- TaTiHoO₆ in P2₁/c, no. 14: ML-r²SCAN bulk modulus 173 GPa
- Mg32Hf4BiN3 in P-3m1: ML-r²SCAN bulk modulus 50.4 GPa
- C₁₀H₁₄Cu₂N₄O₈ in P-1, no. 2: ML-r²SCAN+rVV10 bulk modulus 22.6 GPa
- C₅H₈ClN₃ in C2/m, no. 12: ML-r²SCAN+rVV10 bulk modulus 15.3 GPa
- Pd₂HoSr in Amm2, no. 38: ML-r²SCAN bulk modulus 62 GPa
- Al₂SbO in P4/nmm, no. 129: ML-r²SCAN+rVV10 bulk modulus 71 GPa
- Hg₄Cs in I4/mmm, no. 139: ML-r²SCAN bulk modulus 16.2 GPa
- Ba₄As₂Te in Pnma, no. 62: ML-r²SCAN+rVV10 bulk modulus 30.2 GPa
- In₅GaZr₂ in P-1, no. 2: ML-r²SCAN bulk modulus 84 GPa
- Pd₆Ni₂As₃ in P-62m, no. 189: ML-r²SCAN bulk modulus 162 GPa
- AuCu₂Pd₂ in C2/m, no. 12: ML-r²SCAN bulk modulus 169 GPa
- Cu3Ta4S8 in P63mc: ML-r²SCAN bulk modulus 113 GPa
- GaAlSbSe in P-3m1: ML-r²SCAN+rVV10 bulk modulus 33.3 GPa
- ScLiF₆ in Pna2₁, no. 33: ML-r²SCAN+U+rVV10 bulk modulus 33.6 GPa
- ZrBi₇Si₈O₂₈ in P1, no. 1: ML-r²SCAN bulk modulus 78 GPa
- SrPSe₂ in C2, no. 5: ML-r²SCAN+rVV10 bulk modulus 30.8 GPa